Machine-learning estimates, not calculations

ML-predicted HSE06 predicts that substitutional Cu on the Hf sublattice paired with Sc in place of one Hf atom in HfO2 (space group Pca21) (remark: shallow levels aren't counted) has a -3/-4 level relative to the VBM of 3.1 eV. surrogate HSE06 gives the H_Si-Cl_i complex in 4H-SiC (space group P63mc) a complex binding energy for total charge +1 of 2.81 eV. estimated HSE06 gives the K_Ga-V_N pair in wurtzite GaN a binding energy with pair and constituents neutral of 4.78 eV. estimated HSE06 gives the first-neighbour pair formed by H at an interstitial site and a single Sc atom replacing Al in theta-Al2O3 (space group C2/m) a binding energy evaluated at mid-gap of 0.15 eV. ML-HSE06 predicts that one F atom in an interstitial position with the In_Ga substitutional defect as its nearest neighbour in β-Ga2O3 (space group C2/m) has an energy lowering upon pairing, In_Ga(0) + F_i(-1) → In_Ga–F_i(-1) of 0.25 eV. ML-predicted r2SCAN gives the -1 state of interstitial Br atoms in Si (space group Fd-3m) (diamond-cubic) a migration barrier of 1.18 eV. estimated HSE06 gives a Mn atom at an interstitial site beside Y replacing a Hf atom in Hf0.5Zr0.5O2 in hafnia's polar orthorhombic form, with Hf and Zr in alternate (001) planes a defect-pair binding energy for Y_Hf(-1) + Mn_i(+3) → Y_Hf–Mn_i(+2) of 0.74 eV. estimated r2SCAN predicts that S_O + V_O complex with charge +2 in ZrO2 (tetragonal) has a rate-limiting migration barrier of 1.53 eV. ML-estimated HSE06 gives Ta occupying one Si site and a single Cr interstitial on neighbouring sites in beta-Si3N4 (space group P63/m) (remark: shallow levels aren't counted) a +3/+2 ionization level above the VBM of 0.61 eV.